ML-r²SCAN+rVV10 and r²SCAN predicts that rhombohedral ordered CdTe₀.₅Se₀.₅ in R3m has a largest harvesting figure of 0.2 GPa.
ML-r²SCAN+rVV10 and r²SCAN predicts that TeS in P212121 has a largest harvesting figure of 0.0 GPa.